{"compound": "rhombohedral SrCo(SO4)2", "space_group": "R-3", "method": "ML-r2SCAN+U", "B0 [GPa]": 67}
{"compound": "tetragonal LaYBeAlRu2", "space_group": "P4mm", "method": "ML-DFT-r2SCAN", "B0 [GPa]": 78}
{"compound": "Ca12Hf5GeO24", "space_group": "P-1", "method": "ML-r2SCAN+U", "B0 [GPa]": 135}
{"compound": "rhombohedral MgTi6VN6", "space_group": "R3m", "method": "ML-DFT-r2SCAN", "B0 [GPa]": 228}